ordered Zn3Si1.5Sn1.5Sb0.5As6.5 (P2_12_12), aluminum dopant on a silicon site, in the growth that favours it most / ML-r2SCAN with HSE06 band edges (remark: further charges may be stable) / formation energy ΔEf with the Fermi level at the center of the bandgap -0.15 eV
ordered In0.5Al0.5P (P-4m2), cesium interstitial / an ML model of the study of a defect (r2SCAN, against HSE06's band edges) (remark: further charges may be stable) / ΔHf of the defect at EF = E_VBM + Eg/2 in its most favorable growth limit 4.43 eV
Cd3Te2S (Cc), hydrogen interstitial, in the growth that favours it most / ML-r2SCAN+rVV10 with HSE06 band edges (remark: further charges may be stable) / formation energy ΔEf with the Fermi level at the center of the bandgap 1.51 eV
As8S9 (P2/c), antimony dopant on a sulfur site / an ML model of the study of a defect (r2SCAN+rVV10, against HSE06's band edges) (remark: further charges may be stable) / ΔHf of the defect at EF = E_VBM + Eg/2 in its most favorable growth limit 1.67 eV